Surrogate-model predictions

formula  theory  remark  work of separation [J/m²]
hexagonal TiSe(10-10)/cubic ZrC(100) interface  ML-predicted r2SCAN+rVV10  -  1.53
β-Mo<sub>2</sub>N(100)/hexagonal Co(10-10) interface  ML-predicted r2SCAN+rVV10  -  3.57
P4/mmm FePt(100) on Fm-3m Co2MnSi(110)  ML-predicted r2SCAN+rVV10  -  4.19
Pd(111) on TaB(111) (CrB structure)  ML-predicted r2SCAN+rVV10  this method has passed no lab check, and failed one on pairs that react  4.55
P63mc CdS(11-20) on Fm-3m PbSe(100)  ML-predicted r2SCAN+rVV10  -  0.38
CsCl-type YbIn(111)/cubic Ag<sub>2</sub>O(110) interface  ML-predicted r2SCAN+rVV10  this method failed a lab check: work of separation  3.38
tetragonal Nb<sub>4</sub>O<sub>5</sub>(101)/orthorhombic AlInN<sub>2</sub>(110) [wurtzite (10-10)] interface  ML-predicted r2SCAN+rVV10  this method failed a lab check: work of separation  2.22
rhombohedral LiPb(11-20)/tetragonal BaO<sub>2</sub>(001) interface  ML-predicted r2SCAN+rVV10  this method failed a lab check: work of separation  0.56
cubic HoTe(100)/tetragonal WSi<sub>2</sub>(001) interface  ML-predicted r2SCAN+rVV10  -  1.77
Pm-3m MgAu(100) on I-42d CdGeAs2(110)  ML-predicted r2SCAN+rVV10  this method failed a lab check: work of separation  1.49
Ir(111) on PtSi(210) (MnP structure)  ML-predicted r2SCAN+rVV10  this method has passed no lab check, and failed one on pairs that react  3.61
β-Ta<sub>2</sub>N(0001)/cubic DyH<sub>2</sub>(111) interface  ML-predicted r2SCAN+rVV10  -  2.61